Machine-learning estimates for known or invented materials.

We ran ML-PBEsol+U, on the structure from r2SCAN+U on Ti3Lu4Sr6O18 (I4/mmm, #139) and found that its electronic contribution to the dielectric constant is 4.7.
When CdAg2SiSSe3 (Cm, #8) is calculated with ML-r2SCANh, the electronic contribution to the dielectric constant is 6.3.
We ran ML-r²SCAN on BeLiH3 (P-1, #2) and found that its electronic dielectric permittivity ε_el (r2SCAN meta-GGA) is 3.0.
We ran ML-r²SCAN on PdK2Cl2F4 (I4/mmm, #139) and found that its electronic contribution to the dielectric constant is 2.9.
We ran ML-HSE on AlTaCa6Ra2O12 (P-1, #2) and found that its electronic contribution to the dielectric constant is 3.5.
When PO2 (P21/m, #11) is calculated with ML-HSE, the electronic contribution to the dielectric constant is 2.8.
When LaNdO4 (Pc) is calculated with ML-r²SCAN, the electronic contribution to the dielectric constant is 4.2.
When AlTa3As6O24 (R3, #146) is calculated with ML-r2SCAN+U and HSE06, the electronic contribution to the dielectric constant is 3.1.
When K6SeS5 (P31m) is calculated with ML-r²SCAN, the electronic dielectric permittivity ε_el (r2SCAN meta-GGA) is 3.2.
When In2Rb3I2Br5Cl2 (P-1, #2) is calculated with ML-r²SCAN, the electronic dielectric permittivity ε_el (r2SCAN meta-GGA) is 3.0.
We ran ML-r2SCAN and r2SCAN+rVV10 on Sr2AgBr5 (C2/c) and found that its electronic contribution to the dielectric constant is 3.6.
We ran ML-HSE on CdLiK2Br5 (Cmc21, #36) and found that its electronic contribution to the dielectric constant is 3.0.
When Be12RbK2B9O27 (C2, #5) is calculated with ML-r²SCAN, the electronic dielectric permittivity ε_el (r2SCAN meta-GGA) is 2.5.
We ran ML-HSE on NiSrO2 (Cc, #9) and found that its electronic contribution to the dielectric constant is 4.0.
We ran ML-r²SCAN on BiSc4Ca3O11 (P-42m, #111) and found that its electronic dielectric permittivity ε_el (r2SCAN meta-GGA) is 4.7.
When Na4Rb3K3N6O22 (Fmm2, #42) is calculated with ML-r²SCAN, the electronic contribution to the dielectric constant is 2.2.
When RbBrO2F2 (Pca21, #29) is calculated with ML-r²SCAN, the electronic contribution to the dielectric constant is 2.4.
When Pb4Ca12Sr3BaCl40 (C2, #5) is calculated with ML-r2SCAN and r2SCAN+rVV10, the electronic contribution to the dielectric constant is 3.0.
We ran ML-HSE on SnNi4Zr7O21 (P42/n, #86) and found that its electronic contribution to the dielectric constant is 5.7.
We ran ML-HSE on InAuZn2O4 (P63/mmc, #194) and found that its electronic contribution to the dielectric constant is 4.6.
We ran ML-r²SCAN on Rb4SbO4I (Cmmm, #65) and found that its electronic dielectric permittivity ε_el (r2SCAN meta-GGA) is 2.7.
When WTe7O24 (P-1, #2) is calculated with ML-r²SCAN, the electronic contribution to the dielectric constant is 4.7.
We ran ML-HSE on Ga4AlNa4As7 (F-43m, #216) and found that its electronic contribution to the dielectric constant is 10.
We ran ML-r²SCAN on GaCuGeS4 (I-4, #82) and found that its electronic dielectric permittivity ε_el (r2SCAN meta-GGA) is 6.7.
When La2Sr8Ba5Sb2O16 (P21/c, #14) is calculated with ML-HSE, the electronic contribution to the dielectric constant is 4.4.
When SnBaGeO5 (I-4, #82) is calculated with ML-r²SCAN, the electronic contribution to the dielectric constant is 3.5.
When PtCuZrO5 (C2/c, #15) is calculated with ML-r2SCAN and HSE06, the electronic contribution to the dielectric constant is 5.5.
We ran ML-HSE on Ba14Sc7GeBi9Se4O35 (P-1) and found that its electronic contribution to the dielectric constant is 5.2.
When InBi3O6 (Cmc21, #36) is calculated with ML-r2SCANh, the electronic contribution to the dielectric constant is 5.5.
We ran ML-r²SCAN on Ta6Ca3O11 (P-3m1, #164) and found that its electronic dielectric permittivity ε_el (r2SCAN meta-GGA) is 6.5.
We ran ML-HSE on MnNaSb (P4/nmm, #129) and found that its electronic contribution to the dielectric constant is 9.
When Ti3ZnO7 (Pnma, #62) is calculated with ML-r²SCAN, the electronic dielectric permittivity ε_el (r2SCAN meta-GGA) is 4.7.